Estimates for ideal, clean interfaces

- tetragonal WSi2(001)/cubic MgPd(111) interface: ML-estimated r²SCAN+rVV10 work of separation 3.38 J m-2
- cubic Cs2TeCl6(111)/monoclinic PbTi3O7(001) interface: ML-estimated r²SCAN+rVV10 work of separation 0.53 J m-2
- hexagonal TaB2(10-12)/cubic HfN(100) interface: ML-estimated r²SCAN+rVV10 work of separation 4.01 J m-2
- cubic LaMg(100)/orthorhombic YGe(001) interface: ML-estimated r²SCAN+rVV10 work of separation 1.77 J m-2
- Ba(110) on LaScO3(001) (orthorhombic perovskite structure): ML-estimated r²SCAN+rVV10 (remark: this method failed a lab check: a work of adhesion's change between two substrates) work of separation 0.8 J m-2
- cubic SrHg(110)/rhombohedral CuRhO2(10-14) interface: ML-estimated r²SCAN+rVV10 (remark: this method failed a lab check: work of separation) work of separation 3.13 J m-2
- P6/mmm ZrB2(10-11) on Fm-3m ScB12(110): ML-estimated r²SCAN+rVV10 work of separation 3.99 J m-2
- fluorite-type PtIn2(110)/spinel MgSc2S4(110) interface: ML-estimated r²SCAN+rVV10 (remark: this method failed a lab check: work of separation) work of separation 0.77 J m-2
- hexagonal NbB2(0001)/cubic V3Si(110) interface: ML-estimated r²SCAN+rVV10 work of separation 5.89 J m-2
- ferroelectric orthorhombic ZrO2(100)/orthorhombic La2TiO5(100) interface: ML-estimated r²SCAN+rVV10 work of separation 1.89 J m-2
- rock-salt HoS(100)/cubic Yb(111) interface: ML-estimated r²SCAN+rVV10 work of separation 1.27 J m-2
- orthorhombic Nb3B4(001)/rhombohedral Y6WO12(01-12) interface: ML-estimated r²SCAN+rVV10 (remark: this method failed a lab check: work of separation) work of separation 1.94 J m-2
- orthorhombic Ca3GeO(121)/rhombohedral SrCN2(01-12) interface: ML-estimated r²SCAN+rVV10 work of separation 0.91 J m-2
- hexagonal Cd(0001)/hexagonal Tb(0001) interface: ML-estimated r²SCAN+rVV10 work of separation 1.95 J m-2
- Pm-3m Cu3Au(100) on I-42m Zr3GeO8(001): ML-estimated r²SCAN+rVV10 (remark: this method failed a lab check: work of separation) work of separation 1.25 J m-2
- cubic YSe(100)/cubic YZn(100) interface: ML-estimated r²SCAN+rVV10 work of separation 1.34 J m-2
- Fm-3m Ag(111) on P4/nmm ZrS(001): ML-estimated r²SCAN+rVV10 work of separation 0.91 J m-2
- F-43m GaSb(110) on I-42d CdSnP2(101): ML-estimated r²SCAN+rVV10 work of separation 0.84 J m-2
- I4/mcm CoSn2(101) on P4/nmm Ba2OTe(001): ML-estimated r²SCAN+rVV10 (remark: this method failed a lab check: work of separation) work of separation 0.43 J m-2
- bcc W(110)/monoclinic SrBi2O4(100) interface: ML-estimated r²SCAN+rVV10 (remark: this method failed a lab check: work of separation) work of separation 1.21 J m-2
- I4/mmm In(110) on I-42m V3S(100): ML-estimated r²SCAN+rVV10 work of separation 2.23 J m-2
- R-3m CdCN2(01-12) on Fm-3m Cs2TeCl6(110): ML-estimated r²SCAN+rVV10 work of separation 0.33 J m-2
- β-TeO3(0001)/hexagonal Na3P(0001) interface: ML-estimated r²SCAN+rVV10 work of separation 2.88 J m-2
- Fm-3m Pd(111) on P63/mmc Zn(0001): ML-estimated r²SCAN+rVV10 work of separation 3.24 J m-2
- I4/mmm VNi3(001) on P42/mnm SnO2(101): ML-estimated r²SCAN+rVV10 (remark: this method failed a lab check: work of separation) work of separation 3.65 J m-2
- bcc W(100)/tetragonal Dy2O2Te(101) interface: ML-estimated r²SCAN+rVV10 (remark: this method failed a lab check: work of separation) work of separation 2.1 J m-2
- Pm-3m TmTl(111) on P-3m1 HfTe2(0001): ML-estimated r²SCAN+rVV10 work of separation 1.26 J m-2
- Sn-terminated CaSnO3(010) (orthorhombic perovskite structure) with a Cu3Au(111) overlayer: ML-estimated r²SCAN+rVV10 (remark: this method failed a lab check: a work of adhesion's change between two substrates) work of separation 1.44 J m-2
- cubic RuAl(110)/trigonal Sc2C(0001) interface: ML-estimated r²SCAN+rVV10 work of separation 3.77 J m-2
- rocksaline MgMoN2(0001)/orthorhombic ScAlN2(100) [wurtzite (11-20)] interface: ML-estimated r²SCAN+rVV10 work of separation 2.19 J m-2
- cubic TiW(100) [bcc (100)]/rhombohedral SrNiF6(11-20) interface: ML-estimated r²SCAN+rVV10 (remark: this method failed a lab check: work of separation) work of separation 5.24 J m-2
- Pm-3m HfRu(111) on Pm-3m ErMg(110): ML-estimated r²SCAN+rVV10 work of separation 3.53 J m-2